Estimates, from a fitted model

For each compound: ML-estimated longitudinal sound velocity [km s⁻¹]; ML-estimated incompressibility [GPa]; ML-estimated enthalpy of formation ΔH_f [eV per atom]; ML-estimated elastic modulus E [GPa]
Co0.05Ta0.95 4.13, 203, -0.02, 175
Ti3Bi 4.45, 97, -0.29, 106
ZnGeSb2 4.10, 57, -0.08, 72
K8Zn16.65Cu1.35Sb28 3.42, 37.6, -0.25, 49.0
Co4Ir 5.2, 210, 0.00, 254
Fe3RuC2 6.6, 225, 0.05, 263
ZrTl2 3.34, 79, -0.19, 97
cubic Ti0.92Mg0.08 (Im-3m) 5.9, 95, 0.02, 106
Ba0.42Ni4Sb10.6Sn1.4 4.24, 81, -0.24, 110
cubic Co23O6 (Fm-3m) 5.7, 168, -0.34, 166
ZrNiS 6.0, 140, -1.17, 185
GeCl2 3.04, 19.2, -0.91, 22.8
Ca3Cr2(GeTe4)3 3.08, 32.1, -0.66, 38.8
CsV2Ag7P4Se15 2.96, 33.0, -0.37, 32.4
Rb2Ga0.02Ge0.98Te3 2.23, 13.1, -0.75, 16.3
hexagonal YAlPd4 (P6/mmm) 4.90, 144, -0.87, 153
Ba0.42Ni4Sb9.2Ge2.8 4.29, 82, -0.25, 108
ScMoSi 6.7, 141, -0.69, 212
Mg2.99Er0.01Sb1.5Au0.5 4.04, 49.3, -0.48, 60
BaTb2PtO5 4.98, 151, -3.00, 164
SrMg3S4 6.3, 65, -1.91, 102
RbEu(CoAs)4 3.76, 46.9, -0.54, 81
Ti7V3C7O3 9.2, 249, -1.42, 388
Mo2SN 6.3, 199, -0.55, 226
RbBa2H2Cl5O5 3.17, 22.2, -1.59, 24.0
MoCl6 2.74, 11.3, -0.88, 17.5
InGeS3 3.76, 38.6, -0.61, 47.5
Sr3Al2Pb3O12 5.4, 136, -2.34, 166
GdO 5.1, 150, -3.13, 203
LiBe4Sb3 4.83, 57, -0.11, 82
Nb2.8Y0.2Pb 4.62, 144, -0.10, 151
Mn2CS 6.1, 110, -0.41, 167